These calculated values have been blurred a little, so none is exact

Task: estimate the approximate HSE06 result for a lanthanum–gallium defect pair (La(Al)–Ga(Al)) in alpha-Al₂O₃.
Answer: E_bind for (Ga(Al)–La(Al))•• from Ga(Al)× + La(Al)•• (positive = bound) -0.15 eV

Task: estimate the approximate HSE06 result for diffusion of the C(O)-Va(O) complex in HfO₂ (space group Pca2₁, no. 29) (polar orthorhombic, q = 0).
Answer: barrier to migration in the [0 0 1] direction 1.73 eV

Q: What does approximate HSE06 give for an yttrium–phosphorus defect pair (Y(Hf)–P(Si)) in zircon-type HfSiO₄?
A: The E_bind for (P(Si)–Y(Hf))× from P(Si)• + Y(Hf)′ (positive = bound) is 0.43 eV.

Task: estimate the approximate HSE06 result for a nitrogen–aluminum defect pair (N(O)–Al(Ge)) in rutile GeO₂ (space group P4₂/mnm, no. 136).
Answer: charge-state transition level (−2/−1) referenced to the VBM 3.18 eV

Task: estimate the approximate HSE06 result for a fluorine–phosphorus defect pair (Fᵢ–P(N)) in hexagonal GaN (remark: F_i can rearrange into a lower defect).
Answer: E_bind for neutral pair from neutral constituents (positive = bound) 0.58 eV

Task: estimate the approximate HSE06 result for a silicon–phosphorus defect pair (Siᵢ–P(Si)) in c-Si (remark: P_Si–Si_i(+1) has rearranged away from the named sites; P_Si–Si_i(0) has rearranged away from the named sites).
Answer: charge-state transition level (0/+1) referenced to the VBM 0.78 eV

Q: What does approximate HSE06 give for a magnesium–gallium defect pair (Mg(Hf)–Ga(Hf)) in HfZrO₄ (space group Pc, no. 7) (long-range-ordered alloy) (remark: the host may rearrange around Ga_Hf–Mg_Hf(-1); the host may rearrange around Mg_Hf(0))?
A: The E_bind for (Ga(Hf)–Mg(Hf))′ from Ga(Hf)′ + Mg(Hf)× (positive = bound) is 0.58 eV.

Task: estimate the approximate HSE06 result for Sn on In's site next to Sn on In's site in bixbyite In2O3 (space group Ia-3).
Answer: E_bind for Fermi level at the host's own trapped hole's level (positive = bound) -0.67 eV